Estimates only: a machine-learned model predicted what each named method would give, and no value below is a calculation or measurement. Some random noise has been added.

This section concerns CrB-type NbB(010) covered first with N at 4.4 atoms per nm² and then with In(101) (remark: not checked against measurements), whose interfacial work of separation (both surfaces relaxed, impurity retained by the one that binds it more strongly) in ML-predicted r2SCAN is 1.09 J/m2.
The entry for a single F atom replacing Si and one In atom in place of a host Si atom side by side in Si (Fd-3m) records the ML-predicted HSE06 binding energy (drop in energy from two distant neutral defects to one neutral pair) as 1.88 eV.
In the ML-predicted r2SCAN description of Mg substituting for Si at the boundary between Si(001) and a film of Zr5Te4 (remark: an idealized interface), the bulk-to-interface transfer energy (dopant energy at the best interface site minus that in the semiconductor) is -2.58 eV.
Checked the ML-predicted HSE06 trap binding energy (last interstitial only, all species neutral, positive if trapped) for an interstitial Ti atom held at a vacancy whose nearest neighbours include two S in Si (Fd-3m) and got 2.19 eV.
Entry for Zn substituting for Si at the Si(001) face beneath a layer of Ni (fcc) (remark: an idealized interface): ML-predicted r2SCAN minimum segregation energy (interface minus semiconductor interior, at the most favourable site) = -1.8 eV.
Estimated neutral binding energy (referenced to the two isolated neutral defects, positive if pairing is favoured) for the Si vacancy next to the vanadium-on-Ge substitution in SiGe, ordered as zinc blende (the real alloy is random) (ML-predicted HSE06): 2.34 eV.
For the minimum segregation energy (interface minus semiconductor interior, at the most favourable site) for Bi at a site normally held by Ge at the boundary between Ge(111) and a film of W (remark: an idealized interface), the ML-predicted r2SCAN value is -1.6 eV.
For a single Al2InV defect in Si, we find the ML-predicted HSE06 total binding energy (neutral cluster relative to all its separate neutral parts, positive if bound) to be 4.0 eV.
Within the ML-predicted r2SCAN+rVV10 approximation, the work of separation (relaxed, with the impurity staying on whichever surface gives the lower energy) for a film of Nb(110) on tetragonal zirconia-type ZrO2(101) with 2.9e14 N atoms per square centimetre at the interface (remark: this method failed a lab check: a work of adhesion's change between two substrates) takes the value 1.9 J/m2.
Evaluating the binding energy (neutral pair relative to its separate neutral parts, positive if bound) for a complex of an extra S atom between lattice sites and Li at a site normally held by Be at nearest-neighbour separation in wurtzite BeO with ML-predicted HSE06 gives 2.55 eV.
The best-site segregation energy (interface minus semiconductor interior) that ML-predicted r2SCAN assigns to interstitial Sc at the plane of contact between amorphous Ga2O3 and Si(001) (remark: an idealized interface; a learned potential made the glass) is -3.5 eV.
ML-predicted HSE06 | one Sb atom in place of a host C atom directly beside substitutional Ga on the C site in C (Fd-3m) | pair binding strength (energy by which the neutral pair lies below its separate neutral constituents) | 2.7 eV
For one F atom in place of a host Si atom immediately neighbouring one Ni atom in an interstitial position in Si, we find the ML-predicted HSE06 binding energy (neutral pair relative to its separate neutral parts, positive if bound) to be 2.76 eV.
At the ML-predicted HSE06 level, the neutral-pair binding energy for the Te-on-S substitution paired with Zr occupying one W site at nearest-neighbour distance in bulk 2H-WS2 is about 0.20 eV.
